All values below are estimates from a machine-learned model of what the named method would give, not calculations or measurements. Some random noise has been added.

The short answer is that the surrogate HSE interstitial detachment energy (cost of moving the added interstitial far from the cluster, all species neutral) for the Nb_i defect attached to the vacancy-dopant cluster As4V in Ge is about 1.67 eV.
The value we adopt for the surrogate HSE binding energy (positive if they attract) (between neutral defects) of the Scᵢ–Alᵢ pair in diamond cubic silicon (Fd-3m, #227) is about 1.2 eV.
The surrogate HSE prediction for the association energy (neutral pair from neutral constituents, energy cost of separating the pair) of a pair made of a Ni substitutional and interstitial Pd in Si is 1.9 eV.
In this work, the neutral-interstitial binding energy for the vacancy-dopant cluster GaV in Si after capturing interstitial niobium at the surrogate HSE level is 2.7 eV.
The surrogate HSE binding energy (positive if they attract) (between neutral defects) for Al on Si's site next to Nb on Si's site in zinc-blende SiGe (F-43m, an ordered alloy) is about 1.5 eV.
For a system consisting of a monovacancy with three Se substituted in its first shell in germanium (Ge) after capturing the gold interstitial (remark: all defects neutral), the surrogate HSE binding energy of the added interstitial is 2.48 eV.
As for Ga on Ge's site next to Te on Ge's site in diamond-cubic Ge (Fd-3m), the binding energy (positive if they attract) (between neutral defects) with surrogate HSE comes out at 1.6 eV.
Method: surrogate HSE; property: pairing energy (> 0 is attractive) for neutral pair from neutral constituents; structure: the Sc-La pair (Sc_i–La_Ge) in zinc-blende Si0.5Ge0.5 (No. 216, ordered arrangement of the alloy atoms); value: 2.67 eV.
The surrogate HSE data give the Eb (neutral pair from neutral constituents, positive if bound) for Br on Si's site next to Y on Si's site in zinc-blende SiGe (F-43m, an ordered alloy) as about 1.6 eV.
